{"formula": "orthorhombic ScV4Ni7Sb7", "sg": "No. 57", "xc": "ML-r²SCAN", "plasma frequency [eV]": 1.43}
{"formula": "orthorhombic Al3Fe2Co2Pd3", "sg": "No. 62", "xc": "ML-r²SCAN", "plasma frequency [eV]": 4.07}
{"formula": "tetragonal Sr3Y3TiMn4Al", "sg": "No. 139", "xc": "ML-r²SCAN", "plasma frequency [eV]": 1.78}
{"formula": "tetragonal LaAg4Sb2Mo2O15", "sg": "No. 87", "xc": "ML-r²SCAN", "plasma frequency [eV]": 0.83}
{"formula": "orthorhombic Cu5Rh6Ag", "sg": "No. 65", "xc": "ML-r²SCAN", "plasma frequency [eV]": 4.57}
{"formula": "BiSbS", "sg": "P3m1", "xc": "ML-r²SCAN", "plasma frequency [eV]": 1.45}
{"formula": "orthorhombic V3Pd2Pt3", "sg": "No. 71", "xc": "ML-r²SCAN", "plasma frequency [eV]": 2.94}
{"formula": "trigonal Y4Al3In2Ag6", "sg": "No. 164", "xc": "ML-r²SCAN, from the Fermi surface", "mean plasma frequency [eV]": 3.32}
{"formula": "orthorhombic Zr3AlIr", "sg": "No. 63", "xc": "ML-r²SCAN", "plasma energy in r2SCAN [eV]": 3.15}
{"formula": "monoclinic TaGa8Ni2", "sg": "No. 5", "xc": "ML-r²SCAN", "plasma frequency [eV]": 3.83}
{"formula": "orthorhombic MoNiGe", "sg": "No. 62", "xc": "ML-r²SCAN", "plasma frequency [eV]": 2.02}
{"formula": "cubic Sc3Zn3N", "sg": "No. 227", "xc": "ML-r²SCAN+rVV10", "plasma frequency [eV]": 1.69}
{"formula": "triclinic Ga10SnAsSe4S4", "sg": "No. 1", "xc": "ML-r²SCAN+rVV10", "plasma frequency [eV]": 2.23}
{"formula": "trigonal CrCu3Sb4", "sg": "No. 164", "xc": "ML-r²SCAN", "plasma frequency [eV]": 4.71}
{"formula": "Ti6InGa", "sg": "P1", "xc": "ML-r²SCAN", "plasma frequency [eV]": 1.59}
{"formula": "PdCu47Ge6", "sg": "P1", "xc": "ML-r²SCAN", "plasma frequency [eV]": 4.45}
{"formula": "tetragonal titanium silicon carbide", "sg": "No. 115", "xc": "ML-r²SCAN", "plasma frequency [eV]": 4.19}
{"formula": "monoclinic Lu6RhSc2", "sg": "No. 5", "xc": "ML-r²SCAN", "plasma frequency [eV]": 1.52}
{"formula": "triclinic Ca5Ga6", "sg": "No. 2", "xc": "ML-r²SCAN", "plasma frequency [eV]": 2.62}
{"formula": "rhombohedral LiSn3", "sg": "No. 166", "xc": "ML-r²SCAN", "plasma frequency [eV]": 6.99}
{"formula": "orthorhombic CeMnSi2", "sg": "No. 63", "xc": "ML-r²SCAN", "plasma frequency [eV]": 1.59}
{"formula": "La2CuMnSe5", "sg": "Cmc21", "xc": "ML-r²SCAN", "plasma frequency [eV]": 1.31}
{"formula": "monoclinic TiTaTe4", "sg": "No. 10", "xc": "ML-r²SCAN+rVV10", "plasma frequency [eV]": 3.40}
{"formula": "rhombohedral Sr3Zn7Al2", "sg": "No. 166", "xc": "ML-r²SCAN", "plasma frequency [eV]": 4.46}
{"formula": "tetragonal Zr2Sb5", "sg": "No. 127", "xc": "ML-r²SCAN", "plasma frequency [eV]": 3.34}
{"formula": "Ti2AuC MAX phase", "xc": "ML-r²SCAN", "plasma frequency [eV]": 3.59}
{"formula": "orthorhombic Ag5AuGe2", "sg": "No. 71", "xc": "ML-r²SCAN", "plasma frequency [eV]": 6.16}
{"formula": "orthorhombic Y6Mg12Co10Ru5", "sg": "No. 62", "xc": "ML-r²SCAN", "plasma frequency [eV]": 1.80}
{"formula": "tetragonal LaAl9Ni9Rh", "sg": "No. 107", "xc": "ML-r²SCAN", "plasma frequency [eV]": 3.87}
{"formula": "orthorhombic Sr2CuVS5", "sg": "No. 36", "xc": "ML-r²SCAN", "plasma frequency [eV]": 0.78}
{"formula": "Zr3Ga3N", "sg": "P-3m1", "xc": "ML-r²SCAN, from the Fermi surface", "mean plasma frequency [eV]": 2.89}
{"formula": "orthorhombic Zn3Si2Ga", "sg": "No. 65", "xc": "ML-r²SCAN", "plasma frequency [eV]": 8.24}